formula	space group	system	functional	remark	result
Hg2MgS3	Cc, No. 9	I at an interstitial site	an ML model of the study of a defect (r²SCAN+rVV10, against HSE06's band edges)	further charges may be stable	defect formation energy for a midgap Fermi level, minimized over the allowed atomic chemical potentials 2.42 eV
CaAl2Si2O8	P-1	Mg on Si's site, in the growth that favours it most	ML-r²SCAN with HSE06 band edges	further charges may be stable	energy of defect formation with the Fermi level at the gap centre 2.73 eV
ZrP2S6	P4_2/m, No. 84	substitutional Cl on the S site, in the growth that favours it most	ML-r²SCAN with HSE06 band edges	further charges may be stable	energy of defect formation with the Fermi level at the gap centre 0.92 eV
Sr6Y2Al4O15	C2	S on O's site, in the growth that favours it most	ML-r²SCAN with HSE06 band edges	further charges may be stable	energy of defect formation with the Fermi level at the gap centre 1.40 eV